A fitted model's guesses for real and hypothetical materials (not first-principles results).

With ML-r2SCAN, we obtain for Ti2InB2C2 [R-3m] a bulk modulus of 183 GPa.

With ML-PBEsol, we obtain for Ca4V2Cu2Au2N3 [P4/mmm] a bulk modulus of 103 GPa.

With ML-PBEsol, we obtain for triclinic ordered V6Ag2Se3.5S3.5 [P-1] a bulk modulus of 100 GPa.

With ML-r²SCAN+rVV10, we obtain for tetragonal Ba-Pd-Bi compound Ba2PdBi5 [I4mm] a bulk modulus of 40.3 GPa.

With ML-r2SCAN, we obtain for tetragonal SrCu2Ge2W2C [I-4m2] a bulk modulus of 131 GPa.

Calculations on monoclinic rhodium ruthenium oxide (RhRu2O6) [C2/m] with ML-r²SCAN+U yield a bulk modulus of 221 GPa.

Calculations on Sr4ZnSi12 [Im-3m] with ML-r2SCAN yield a bulk modulus of 69 GPa.

With ML-r2SCAN, we obtain for hexagonal Nb-Cu-Al compound Nb2CuAl3 [P63/mmc] a bulk modulus of 164 GPa.

With ML-PBEsol, we obtain for hexagonal cobalt antimonide (Co7Sb3) [P63mc] a bulk modulus of 169 GPa.

With ML-r2SCAN, we obtain for orthorhombic NdBe2BN3H [Ama2] a bulk modulus of 146 GPa.

With ML-r²SCAN+D3, we obtain for monoclinic MnAl4Ga3Ni2Ag6 [C2] a bulk modulus of 109 GPa.

With ML-PBEsol, we obtain for rhombohedral Ca-Sc-Al compound Ca4ScAl15 [R-3m] a bulk modulus of 65 GPa.

Calculations on orthorhombic ordered NaMg0.5Hg0.5P [Pna21] with ML-r2SCAN yield a bulk modulus of 43.3 GPa.

With ML-r2SCAN, we obtain for tetragonal Sc-Rh-Ga compound Sc2RhGa8 [P4/mmm] a bulk modulus of 95 GPa.

With ML-r2SCAN, we obtain for tetragonal zirconium titanium zinc antimonide (Zr4TiZnSb2) [I4/mcm] a bulk modulus of 117 GPa.

With ML-r²SCAN+rVV10, we obtain for C13H8AuN3S2 [Cmm2] a bulk modulus of 13.0 GPa.

With ML-r2SCAN, we obtain for Pd2O5 [C2/c] a bulk modulus of 156 GPa.

With ML-r2SCAN, we obtain for tetragonal Ba2HCl2F [P4/nmm] a bulk modulus of 40.7 GPa.

Calculations on triclinic LiGdTiW2O10 [P-1] with ML-r2SCAN yield a bulk modulus of 100 GPa.

Calculations on trigonal Ba2Ga2Co2BiPbO12 [P3] with ML-r²SCAN+rVV10 yield a bulk modulus of 101 GPa.

Calculations on monoclinic LuTa15VInGe3 [Pc] with ML-r2SCAN yield a bulk modulus of 182 GPa.

With ML-r²SCAN+U, we obtain for triclinic cobalt iron chloride (CoFeCl6) [P-1] a bulk modulus of 15.2 GPa.

With ML-r2SCAN, we obtain for tetragonal zirconium chromium boride (Zr2CrB2) [P4/mbm] a bulk modulus of 166 GPa.

Calculations on Hf2MoO7 [P21/c] with ML-r2SCAN yield a bulk modulus of 91 GPa.